{"compound": "MoCr2Ba3O9", "space_group": "P6_3/mmc, No. 194", "system": "calculated at 300 K", "method": "ML-r²SCAN+U", "tunnelling percent of conductivity": 6.3}